{"formula": "Pd with B in solid solution (750 K)", "xc": "ML-r2SCAN meta-GGA", "segregation free energy at grain boundaries (ΔF_seg) [eV]": -0.31}
{"formula": "In solute in hcp Co at 550 K", "xc": "ML-r2SCAN meta-GGA", "segregation free energy at grain boundaries (ΔF_seg) [eV]": -0.59}
{"formula": "Ru with Zn in solid solution (900 K)", "xc": "ML-r2SCAN meta-GGA", "segregation free energy at grain boundaries (ΔF_seg) [eV]": -0.46}
{"formula": "Co with Sc in solid solution (600 K)", "xc": "ML-r2SCAN meta-GGA", "segregation free energy at grain boundaries (ΔF_seg) [eV]": -0.80}
{"formula": "Se in hcp Co at 400 K", "xc": "ML-r2SCAN meta-GGA", "segregation free energy at grain boundaries (ΔF_seg) [eV]": -0.77}
{"formula": "Ru with Au in solid solution (800 K)", "xc": "ML-r2SCAN meta-GGA", "segregation free energy at grain boundaries (ΔF_seg) [eV]": -0.69}
{"formula": "Al with Ir in solid solution (450 K)", "xc": "ML-r2SCAN meta-GGA", "segregation free energy at grain boundaries (ΔF_seg) [eV]": -0.63}
{"formula": "Cu with Ca in solid solution (700 K)", "xc": "ML-r2SCAN meta-GGA", "segregation free energy at grain boundaries (ΔF_seg) [eV]": -1.35}